Estimated by a model fitted to DFT

orthorhombic PtSi (101) on top of C40 TaGe₂ (101̄1) | ML-predicted r2SCAN+rVV10 | work of separation (WoS) 2.54 J/m^2
hexagonal Ta₂GaC (0001) on top of CsCl-type YbIn (111) | ML-predicted r2SCAN+rVV10 | work of separation (WoS) 3.09 J/m^2
bcc Ra (110) on top of cubic TiRu (100) | ML-predicted r2SCAN+rVV10 | work of separation (WoS) 2 J/m^2
orthorhombic AgCuS (110) on top of cubic GaAs (110) | ML-predicted r2SCAN+rVV10 | work of separation (WoS) 0.61 J/m^2